Estimated by a model fitted to DFT

{"compound": "o-HfO2", "space_group": "Pca21", "system": "W on Hf's site next to interstitial O", "method": "estimated HSE06", "remark": "shallow levels aren't counted", "thermodynamic charge transition level (-1/-2) from the valence band [eV]": 3.98}
{"compound": "tetragonal SrTiO3", "space_group": "I4/mcm", "system": "Cu on the Sr sublattice adjacent to W at a site normally held by Ti", "method": "surrogate HSE06", "fixed-charge binding energy for Cu_Sr(-1) + W_Ti(+2) → Cu_Sr–W_Ti(+1) [eV]": 0.27}
{"compound": "GaSb", "system": "interstitial Br atoms in the +1 charge state, zinc-blende", "method": "ML-predicted r2SCAN", "energy barrier for diffusion (excluding formation) [eV]": 1.03}
{"compound": "zinc-blende ZnS", "system": "Mo(i) carrying total charge +2", "method": "ML-predicted r2SCAN", "migration energy [eV]": 1.01}
{"compound": "wurtzite ZnO", "space_group": "P63mc", "system": "C substituting for O immediately neighbouring H at an interstitial site", "method": "ML-predicted HSE06", "defect-pair binding energy for C_O(-1) + H_i(+1) → C_O–H_i(0) [eV]": 1.47}
{"compound": "wurtzite AlN", "system": "nearest-neighbor pair of a N_i interstitial and an extra, interstitial H atom", "method": "ML-predicted HSE06", "binding energy associated with H_i(+1) + N_i(0) → H_i–N_i(+1) [eV]": 1.19}
{"compound": "4H-SiC", "system": "As occupying one C site directly beside one P atom in place of a host Si atom", "method": "ML-estimated HSE06", "complex binding energy with E_F at mid-gap [eV]": -0.42}
{"compound": "orthorhombic Si2N2O", "system": "diffusing Nb interstitials [+1]", "method": "ML-predicted r2SCAN", "diffusion barrier [eV]": 0.66}
{"compound": "zinc-blende AlAs", "system": "+1 state of Ge_i", "method": "estimated r2SCAN", "migration enthalpy [eV]": 1.08}
{"compound": "CuAu-I ordered InGaAs2", "space_group": "P-4m2", "system": "complex of Nb in place of one Ga atom and W on the Ga site, an ordered alloy", "method": "ML-HSE06", "remark": "shallow levels aren't counted", "transition level above valence band (+2/+1) [eV]": 0.2}
{"compound": "rhombohedral LiTaO3", "system": "Be_i(+2)", "method": "ML-estimated HSE06", "rate-limiting migration barrier [eV]": 1.04}
{"compound": "α-quartz SiO2", "system": "Se on O's site next to interstitial H", "method": "ML-predicted HSE06", "remark": "shallow levels aren't counted", "energy of the +1/-1 transition above the valence band top [eV]": 5.06}
{"compound": "SnO", "system": "-1 state of the Bi interstitial, tetragonal", "method": "surrogate r2SCAN", "diffusion barrier [eV]": 0.79}
{"compound": "silicon", "system": "nearest-neighbor pair of a Zn_Si substitution and Au substituting for Si", "method": "ML-predicted HSE06", "binding energy (positive if they attract) (Au_Si(0) + Zn_Si(0) → Au_Si–Zn_Si(0)) [eV]": 1.68}
{"compound": "zinc-blende GaP", "system": "fluorine replacing a phosphorus atom paired with a hydrogen atom at an interstitial site", "method": "estimated HSE06", "binding energy (positive if they attract) (between neutral defects) [eV]": 2.15}
{"compound": "TiO2", "space_group": "P42/mnm", "system": "-3 state of the Sb_Ti-V_Ti pair, rutile", "method": "estimated HSE06", "migration barrier [eV]": 2.21}
{"compound": "tetragonal rutile SnO2", "system": "substitutional Al on the Sn site directly beside an interstitial Fe atom", "method": "ML-HSE06", "pair binding energy for a Fermi level at mid-gap [eV]": 1.62}
{"compound": "HfZrO4", "space_group": "Pc", "system": "Al_Hf-Li_i complex, an ordered alloy", "method": "surrogate HSE06", "neutral-state association energy [eV]": 5.14}
{"compound": "ZrSiO4", "space_group": "I41/amd", "system": "interstitial F next to interstitial Fe", "method": "surrogate HSE06", "pair binding energy for a Fermi level at mid-gap [eV]": 0.79}
{"compound": "β-Ga2O3", "system": "Ni-on-Ga substitution paired with substitutional Mg on the Ga site at nearest-neighbour distance", "method": "ML-HSE06", "energy gain upon Mg_Ga(-1) + Ni_Ga(-1) → Mg_Ga–Ni_Ga(-2) [eV]": -0.38}
{"compound": "wurtzite GaN", "system": "one Cr atom in an interstitial position in the first coordination shell of one C atom in place of a host Ga atom", "method": "ML-estimated HSE06", "binding energy (attraction positive) for C_Ga(+1) + Cr_i(0) → C_Ga–Cr_i(+1) [eV]": 2.25}
{"compound": "ZrO2", "space_group": "P42/nmc", "system": "Mo_i carrying total charge +3, tetragonal", "method": "ML-predicted r2SCAN", "energy barrier for diffusion (excluding formation) [eV]": 2.44}
{"compound": "Al2O3", "space_group": "C2/m", "system": "Y migration by the interstitial mechanism, θ-phase, charge +1", "method": "estimated r2SCAN", "long-range migration barrier [eV]": 1.19}
{"compound": "diamond-cubic Ge", "system": "P replacing a Ge atom paired with interstitial C", "method": "surrogate HSE06", "remark": "shallow levels aren't counted", "0/-1 level relative to the VBM [eV]": 0.63}